Estimated by a model fitted to DFT

Within surrogate hybrid DFT (HSE06), the Li_In–Crᵢ complex in bixbyite indium(III) oxide [Ia3̄] (remark: shallow levels aren't counted) is found to have a (0/+1) thermodynamic transition level above the valence band edge of 2.24 eV. Within estimated hybrid DFT (HSE06), the V_O–Naᵢ complex in monoclinic zirconium dioxide [P2₁/c] (remark: shallow levels aren't counted) is found to have a (−1/0) thermodynamic transition level above the valence band edge of 5.02 eV. Within surrogate hybrid DFT (HSE06), the Hᵢ–Niᵢ complex in cubic scandia (remark: shallow levels aren't counted) is found to have a (−1/0) thermodynamic transition level above the valence band edge of 4.02 eV. Within ML-estimated hybrid DFT (HSE06), As on N's site next to a vacancy of Al in wurtzite AlN [P63mc] (remark: shallow levels aren't counted) is found to have a (0/+1) thermodynamic transition level above the valence band edge of 2.29 eV. The As_Ga–Nᵢ complex in wurtzite gallium nitride [P6₃mc] was studied in estimated hybrid DFT (HSE06) (remark: shallow levels aren't counted), where its (0/+1) thermodynamic transition level above the valence band edge equals 2.78 eV. Within surrogate hybrid DFT (HSE06), the Si_Zn–Crᵢ complex in wurtzite zinc oxide (remark: shallow levels aren't counted) is found to have a (+4/+5) thermodynamic transition level above the valence band edge of 0.06 eV. Within estimated hybrid DFT (HSE06), the C_W–Ti_W complex in 2H-tungsten diselenide (remark: shallow levels aren't counted) is found to have a (−1/0) thermodynamic transition level above the valence band edge of 0.15 eV. A vacancy of O next to interstitial Co in rutile TiO2 [P42/mnm] was studied in estimated hybrid DFT (HSE06) (remark: shallow levels aren't counted), where its (+1/+3) thermodynamic transition level above the valence band edge equals 3 eV.